- Y₂Pd₃PtGa₄ (space group #115): ML-DFT-r2SCAN interband ε2 (0.5 eV) 92
- ZrNiZnV₂ (space group #119): ML-DFT-r2SCAN Debye temperature 355 K